Na₂Ni₂O₁₂Te₃ — ML-estimated refractive index n: 1.74